Surrogate-model predictions for possibly hypothetical materials (not simulated directly)

Formula & Space group & Case & Functional & Remark & Result \\
\hline
La$_2$Pt$_4$Sn$_3$Sb & P-4m2, No. 115 & - & ML-r2SCAN & - & plasma frequency 4.24 eV \\
Fe$_{87}$Zr$_7$B$_6$ metallic glass (at.%) & - & - & ML-r2SCAN & a learned potential made the glass & density 7.49 g/cm³ \\
Ca$_6$AuO$_8$ & I4/mmm, No. 139 & substitutional thulium impurity at the gold site & ML-HSE06 & further charges may be stable; 4f levels left out & transition level above valence band (+1/0) 0.35 eV \\
Sc (0001)/BaWO$_4$ (101) (scheelite type) stack & - & - & ML-r2SCAN+rVV10 with HSE06 band edges & - & electron barrier 0.93 eV \\
Si9H21LiBr5P & Cc & - & ML-r2SCAN+rVV10 & - & predicted band gap 4.14 eV \\
Ag$_{2}$Mn$_{5}$Y & Immm & - & ML-r2SCAN & - & predicted band gap 0.00 eV \\
K$_{12}$Yb$_8$Mg$_4$Ga$_6$Ir$_5$ & R3m, No. 160 & - & ML-r2SCAN, quasi-harmonic to first order & - & mean linear thermal expansion at 300 K by r2SCAN 21.6 10⁻⁶/K \\
amorphous As23Lu28Sb21Te28 & - & - & ML-r2SCAN+rVV10 & a learned potential made the glass & formation energy -0.67 eV/atom \\
Ti$_2$AuAl & Amm2, No. 38 & - & ML-r2SCAN & - & plasma frequency 3.27 eV \\
SiSeTe & Cmmm, No. 65 & substitutional nitrogen impurity at the selenium site & ML-HSE06 & further charges may be stable & transition level above valence band (0/-1) 0.42 eV \\
monolayer PtSe2 on CuZn(110) & - & - & ML-r2SCAN+rVV10 & - & unrelaxed work of separation 0.92 J/m² \\
ZrZn$_2$Sn$_3$ & Pn-3m, No. 224 & - & ML-r2SCAN+rVV10 & - & bulk modulus 79 GPa \\
a-C$_{40}$H$_{15}$N$_{25}$Si$_{20}$ (ρ = 2.864 g/cm³) & - & - & ML-r2SCAN+rVV10 & a learned potential made the glass & Young's modulus 287 GPa \\
InAs (110) covered by YZn & - & - & ML-r2SCAN & - & interface energy -1.33 J/m² \\
MoSi$_2$ (110)–1L-MoSSe (Se side down) interface & - & - & ML-r2SCAN+rVV10 with HSE06 band edges & this method failed a lab check & electron barrier 0.65 eV \\
CsBr (110)/InTaO$_4$ (110) heterojunction & - & - & ML-r2SCAN+rVV10 with HSE06 band edges & - & valence offset (film less substrate) 0.72 eV \\
BiSn4PO4 & I4/m & (001) surface & ML-r2SCAN & - & ionization potential 4.62 eV \\
Cd$_4$SiP$_8$(100) surface & I4$_1$/a, No. 88 & - & ML-r2SCAN & - & ionization potential 4.87 eV \\
Tl$_3$NS$_4$(010) surface & Pnma, No. 62 & from the bulk band edges & ML-r2SCAN+rVV10 & - & ionization potential 4.81 eV \\
Mg$_5$ScS$_6$ & C2/m, No. 12 & - & ML-r2SCAN+D4 & - & predicted band gap 0.00 eV \\
CoAgAs$_4$ & P2$_1$/c, No. 14 & - & ML-r2SCAN & - & predicted band gap 0.00 eV \\
scheelite-type NaGdW$_2$O$_8$ & I-4, No. 82 & - & ML-r2SCAN & - & hole mass 3.8 m_e \\
P-3m1 BaMg2As2(0001) on P-31m SrSb2O6(10-11), fit 2 & - & - & ML-r2SCAN+rVV10 with HSE06 band edges & - & valence offset (film less substrate) 3.79 eV \\
a-Hf$_{0.8}$Zr$_{0.11}$Mg$_{0.09}$O$_{1.66}$N$_{0.16}$ & - & - & ML-r2SCAN & a learned potential made the glass & static dielectric constant 20.4 \\
bilayer CrCuP2Se6 & - & - & ML-r2SCAN+rVV10 & this method failed a lab check & work of separation 0.274 J/m² \\
Ti3Mn3In2Si & P-62m & - & ML-r2SCAN & - & plasma frequency 2.34 eV \\
Cr2O4F & P4/n & - & ML-HSE06 & - & predicted band gap 3.02 eV \\
La2Gd3Ta3Co3Ge4 & C2/m & (001) surface & ML-r2SCAN & - & surface energy 0.82 J/m² \\
Os (10-10)–1L-Bi$_2$Te$_3$ interface & - & - & ML-r2SCAN+rVV10 with HSE06 band edges & this method failed a lab check & electron barrier -0.48 eV \\
amorphous Ni oxynitride with 50% N & - & - & ML-r2SCAN & a learned potential made the glass & static dielectric constant 15.2 \\
HfMg$_{16}$Ag$_4$PoAu$_2$ & P1, No. 1 & - & ML-r2SCAN & - & shear modulus 24.5 GPa \\
Na$_2$FeCr$_4$Ge$_3$ & P-4m2, No. 115 & - & ML-r2SCAN & - & plasma frequency 2.21 eV \\